Estimates for ideal, clean interfaces

| formula | functional | remark | result |
|---|---|---|---|
| P63/mmc CuAlO2(10-10) on Cmc21 BaMgF4(010) | ML-r²SCAN+rVV10 | - | interface separation energy 0.41 J/m^2 |
| HoRh (110) deposited on TiRe (100) | ML-r²SCAN+rVV10 | - | interface separation energy 3.93 J/m^2 |
| P63/mmc Ta2AlC(0001) on I4/mmm WSi2(110) | ML-r²SCAN+rVV10 | - | interface separation energy 5.21 J/m^2 |
| Im-3m V(100) on Fm-3m Al(111) | ML-r²SCAN+rVV10 | - | interface separation energy 3.55 J/m^2 |
| Ti2C (100) deposited on RuO2 (110) | ML-r²SCAN+rVV10 | - | interface separation energy 6.81 J/m^2 |
| CaPtF6 (11-20) deposited on CaPdF6 (11-20) | ML-r²SCAN+rVV10 | - | interface separation energy 1.2 J/m^2 |
| Pd(001) on HfN(001) (rock salt structure) | ML-r²SCAN+rVV10 | this method has passed no lab check, and failed one on pairs that react | work of interfacial separation per unit area 4.04 J/m^2 |
| Al3Sc(111) on MgF2(100) (rutile structure) | ML-r²SCAN+rVV10 | this method failed a lab check: a work of adhesion's change between two substrates | work of interfacial separation per unit area 0.33 J/m^2 |
| TiSb2 (101) deposited on Ti (10-10) | ML-r²SCAN+rVV10 | - | interface separation energy 3.25 J/m^2 |
| Tc (10-10) deposited on Sr2Sn (001) | ML-r²SCAN+rVV10 | this method failed a lab check: work of separation | interface separation energy 2.04 J/m^2 |
| Nb4N5 (100) deposited on YSb (100) | ML-r²SCAN+rVV10 | - | interface separation energy 1.41 J/m^2 |
| Pt2Si (101) deposited on RuAs2 (010) | ML-r²SCAN+rVV10 | this method failed a lab check: work of separation | interface separation energy 1.88 J/m^2 |
| VRh3 (100) deposited on ZrS (001) | ML-r²SCAN+rVV10 | - | interface separation energy 2.51 J/m^2 |
| Im-3m K(100) on P4/mmm Ba2Nb5O9(001) | ML-r²SCAN+rVV10 | - | interface separation energy 1.04 J/m^2 |
| HfB2 (10-11) deposited on Cu2SiS3 (010) | ML-r²SCAN+rVV10 | this method failed a lab check: work of separation | interface separation energy 1.89 J/m^2 |
| R-3m RbDyO2(0001) on Pnma SrHfO3(010) | ML-r²SCAN+rVV10 | - | interface separation energy 0.37 J/m^2 |
| hexagonal GaN (10-10) deposited on RbAlF4 (100) | ML-r²SCAN+rVV10 | - | interface separation energy 0.88 J/m^2 |
| SrGa4 (112) deposited on SnF4 (001) | ML-r²SCAN+rVV10 | this method failed a lab check: work of separation | interface separation energy 1.06 J/m^2 |
| NaBr (110) deposited on CuGaO2 (01-12) | ML-r²SCAN+rVV10 | - | interface separation energy 0.38 J/m^2 |
| La2O2Te (103) deposited on MnSe (100) | ML-r²SCAN+rVV10 | - | interface separation energy 0.91 J/m^2 |
| Mo (110) deposited on InNbO4 (010) | ML-r²SCAN+rVV10 | this method failed a lab check: work of separation | interface separation energy 2.31 J/m^2 |
| Fd-3m YNi2(111) on R-3m MgAl2Se4(0001) | ML-r²SCAN+rVV10 | this method failed a lab check: work of separation | interface separation energy 1.16 J/m^2 |
| 6H SiC(0001)A on P63mc AlN(0001)B | ML-r²SCAN+rVV10 | - | interface separation energy 7.04 J/m^2 |
| Co2MnGa (100) deposited on TiN (100) | ML-r²SCAN+rVV10 | - | interface separation energy 2.94 J/m^2 |
| R-3m Ca2PI(10-14) on F-43m Li2AgSb(110) | ML-r²SCAN+rVV10 | - | interface separation energy 0.7 J/m^2 |
| P63/mmc Nd(0001) on Pm-3m HoRh(111) | ML-r²SCAN+rVV10 | - | interface separation energy 2.88 J/m^2 |
| TiC (100) deposited on CuRhO2 (01-12) | ML-r²SCAN+rVV10 | this method failed a lab check: work of separation | interface separation energy 2.72 J/m^2 |
| Hf5Si3 (0001) deposited on K2O (111) | ML-r²SCAN+rVV10 | this method failed a lab check: work of separation | interface separation energy 2.17 J/m^2 |
| YbSi2 (10-11) deposited on ZnGeAs2 (110) | ML-r²SCAN+rVV10 | this method failed a lab check: work of separation | interface separation energy 1.3 J/m^2 |
| Fe (110) deposited on InPO4 (001) | ML-r²SCAN+rVV10 | this method failed a lab check: work of separation | interface separation energy 1.56 J/m^2 |
| Rh(111) on V2C(110) (ζ-Fe2N structure) | ML-r²SCAN+rVV10 | this method has passed no lab check, and failed one on pairs that react | work of interfacial separation per unit area 5.27 J/m^2 |
| P63/mmc GaSe(0001) on Fm-3m NaF(100) | ML-r²SCAN+rVV10 | - | interface separation energy 0.24 J/m^2 |